Rough figures, taken from calculations and perturbed at random

Crystal; Symmetry; Case; Functional; Remark; Result
β-Si3N4; P63/m; Ge on Si's site next to Ti on Si's site; approximate DFT-HSE06; -; binding energy (positive if they attract) (between neutral defects) -0.03 eV
bixbyite In2O3; Ia-3; Hf on In's site next to interstitial O; approximate DFT-HSE06; -; binding energy (positive if they attract) (Hf_In(+1) + O_i(0) → Hf_In–O_i(+1)) 0.74 eV
monoclinic ZrO2; P21/c; La on Zr's site next to Nb on Zr's site; approximate DFT-HSE06; -; binding energy (positive if they attract) (La_Zr(-1) + Nb_Zr(+1) → La_Zr–Nb_Zr(0)) 0.49 eV
rock-salt magnesium oxide; -; H_i-Li_Mg complex; approximate DFT-HSE06; -; binding energy (positive if they attract) (between neutral defects) 6.47 eV
IGZO; #10; H_i-F_i complex, alloy in an ordered configuration; approximate DFT-HSE06; F_i can rearrange into a lower defect; binding energy (positive if they attract) (Fermi level at mid-gap) 1.11 eV
α-alumina; -; H_i-V_Al complex; approximate DFT-HSE06; v_Al can rearrange into a lower defect; binding energy (positive if they attract) (v_Al(-3) + H_i(+1) → v_Al–H_i(-2)) 2.87 eV
zinc-blende Si0.5Ge0.5; -; V_Si-Sn_Ge complex, alloy in an ordered configuration; approximate DFT-HSE06; Sn_Ge(0) can rearrange into a lower defect; binding energy (positive if they attract) (Fermi level at the conduction band's bottom) 1.11 eV
2H-tungsten diselenide; -; V_W-O_Se complex; approximate DFT-HSE06; -; binding energy (positive if they attract) (O_Se(0) + v_W(-2) → O_Se–v_W(-2)) 0.85 eV
silicon-I; -; Si_i-P_Si complex; approximate DFT-HSE06; P_Si–Si_i(+1) has rearranged away from the named sites; binding energy (positive if they attract) (P_Si(+1) + Si_i(0) → P_Si–Si_i(+1)) 1.17 eV
h-boron nitride; #194; V_N-Si_B complex; approximate DFT-HSE06; Si_B–v_N(0) has rearranged away from the named sites; binding energy (positive if they attract) (between neutral defects) 4.4 eV
cubic scandium oxide; #206; V_Sc-Si_Sc complex; approximate DFT-HSE06; "the host may rearrange around Si_Sc–v_Sc(+2); the host may rearrange around v_Sc(+1)"; binding energy (positive if they attract) (Si_Sc(+1) + v_Sc(+1) → Si_Sc–v_Sc(+2)) 0.83 eV
ordered Hf0.5Zr0.5O2; #7; Sc_Hf-Ga_Hf complex, alloy in an ordered configuration; approximate DFT-HSE06; -; binding energy (positive if they attract) (Ga_Hf(-1) + Sc_Hf(-1) → Ga_Hf–Sc_Hf(-2)) -0.27 eV